rhombohedral CoLa₂Sr (space group R3̄m) by ML-r2SCAN meta-GGA → plasma frequency ωp 2.8 eV
orthorhombic AgIn₆Y (space group Cmmm) by ML-r2SCAN meta-GGA → plasma frequency ωp 5.5 eV